Q: What does ML-hybrid DFT (HSE06) give for an Ag dopant on a Ge site (Ag(Ge)) in Ge3N4 (No. 176) (remark: further charges may be stable)?
A: The transition level above valence band (0/-1) is 1.34 eV.

Q: What does ML-hybrid DFT (HSE06) give for a Ni dopant on a Sr site (Ni(Sr)) in BaSrMgAsP (No. 147) (remark: further charges may be stable)?
A: The transition level above valence band (0/-1) is 0.85 eV.

Task: estimate the ML-r2SCAN with HSE06 band edges result for P vacancy in ZnP2 (P43212) (remark: further charges may be stable).
Answer: transition level above valence band (0/-1) 1.21 eV

Q: What does ML-hybrid DFT (HSE06) give for a Cl dopant on an O site (Cl(O)) in GeSiO4 (No. 152) (remark: further charges may be stable)?
A: The transition level above valence band (0/-1) is 4.93 eV.

Q: What does ML-hybrid DFT (HSE06) give for interstitial Sc in Sc4Hf3O12 (R3) (remark: further charges may be stable)?
A: The transition level above valence band (0/-1) is 5.51 eV.

Q: What does ML-r2SCAN with HSE06 band edges give for Sb on the S site (Sb(S)) in CuSbS2 (No. 62) (remark: further charges may be stable)?
A: The transition level above valence band (0/-1) is 0.33 eV.

Q: What does ML-hybrid DFT (HSE06) give for Si on Se's site in Si2H6Se (P43212) (remark: further charges may be stable)?
A: The transition level above valence band (0/-1) is 3.47 eV.

Task: estimate the ML-hybrid DFT (HSE06) result for a N dopant on a Se site (N(Se)) in Zn4TeSe3 (No. 215) (remark: further charges may be stable).
Answer: transition level above valence band (0/-1) 0.08 eV

Task: estimate the ML-r2SCAN with HSE06 band edges result for a Se dopant on a S site (Se(S)) in Mg4CdS5 (No. 119) (remark: further charges may be stable).
Answer: transition level above valence band (0/-1) 4.16 eV

Q: What does ML-DD-RSH-CAM give for a C dopant on an O site (C(O)) in Y2Hf2O5Se2 (No. 139) (remark: further charges may be stable)?
A: The transition level above valence band (0/-1) is 1.01 eV.

Task: estimate the ML-DD-RSH-CAM result for Cr on Ga's site in GaTeCl (Pnnm) (remark: further charges may be stable).
Answer: transition level above valence band (0/-1) 1.42 eV